# Properties predicted by machine learning (not first-principles results)

| Formula | Symmetry | Method | Result |
|---|---|---|---|
| Ga5Mn2Sc | #139 | ML-r2SCAN meta-GGA | bulk modulus K 88 GPa |
| Tc2ZnO8 | #12 | ML-HSE06 hybrid DFT | estimated band gap Eg 4.16 eV |